These calculated values have been blurred a little, so none is exact.

Approximate r2SCAN+rVV10 puts the work of separation per unit area for cubic BaF₂(110) covered by monoclinic As₂Se₃(010) at 0.19 J m⁻².
For the work of separation per unit area of face-centered cubic Al(100) covered by cubic Nb₃Al₂C(100), approximate r2SCAN+rVV10 yields about 2.98 J m⁻².
With approximate r2SCAN+rVV10, the interface separation energy for Co(0001) on top of litharge-type PbO(001) (remark: this method failed a lab check: a work of adhesion's change between two substrates) is about 1.29 J m⁻².
In this work, the interface separation energy for Ta(110) on top of ZrO₂(100) (polar orthorhombic hafnia type) (remark: this method failed a lab check: a work of adhesion's change between two substrates) at the approximate r2SCAN+rVV10 level is 2.58 J m⁻².
For cubic Li₂Se(110) covered by C54 RuAl₂(001), the work of separation per unit area expected from approximate r2SCAN+rVV10 is about 1.23 J m⁻².
